Estimates, from a fitted model

Columns: ML-estimated forbidden gap [electron-volts]; ML-estimated θ_D [kelvin]; ML-estimated shear modulus [gigapascals]
Si$_{0.64}$Ge$_{0.36}$: 1.03 498 61
CsMn$_{2}$Cl$_{1.99}$Br$_{3.01}$: 4.46 142 6.9
La$_{8}$Ga$_{2}$Sb$_{4}$Te$_{3}$S$_{18}$: 1.58 247 24.3
Rb$_{2}$NaFeCl$_{6}$: 2.20 211 10.6
Cu$_{0.04}$Ag$_{0.96}$I: 2.76 103 6.0
Ho2SnS5: 1.52 299 39.0
ZnS$_{0.8}$O$_{0.2}$: 3.09 344 34.3
GeS$_{0.1}$Se$_{0.9}$: 1.21 225 19.8
Ba4EuAgO6: 2.82 273 37.5
Sr$_{2}$InPO$_{6}$: 4.60 493 72
Eu$_{0.95}$Sr$_{0.05}$Mg$_{2}$H$_{6}$: 2.14 449 32.4
Sr2Ca1.9Mn0.1As2O: 1.48 298 36.2
Li$_{0.94}$Rb$_{0.06}$Nb$_{3}$Bi$_{4}$O$_{12}$: 3.12 320 44.5
CdAg$_{2}$S$_{2}$: 1.47 189 18.4
LiSnSbS$_{5}$: 1.88 243 17.0
Rb$_{2}$LiBiBr$_{6}$: 2.64 140 8.1